Ir6RuF12 in R-3 / ML-r²SCAN / universal anisotropy 2.73
Co2GeTe3 in P-3m1 / ML-r²SCAN+rVV10 / universal anisotropy 1.22
Ba2ZnSnO6 in Cmm2 / ML-r²SCAN+U / universal anisotropy 0.61
Hf3 N6 W1 in Ibca / ML-r²SCAN / universal anisotropy 0.34
Ga3 Ge4 P1 in R-3m / ML-r²SCAN / universal anisotropy 0.38
Hf3 Li4 Si6 in I4/mmm / ML-r²SCAN / universal anisotropy 0.39
Ga1 P1 Pd2 Y1 in I4mm / ML-r²SCAN / universal anisotropy 0.35
Ba1 Ge1 Hg1 Se4 in P2<sub>1</sub> / ML-r²SCAN+rVV10 / universal anisotropy 0.61
Hf1 Ti5 V4 in P4/mmm / ML-r²SCAN / universal anisotropy 0.36
La5 Pt6 Ru4 in Pbam / ML-r²SCAN / universal anisotropy 0.30
Cd2 Ir1 Pd1 in P4/mmm / ML-r²SCAN / universal anisotropy 1.45
O4 S1 Zn1 in Cmcm / ML-r²SCAN+U / universal anisotropy 0.43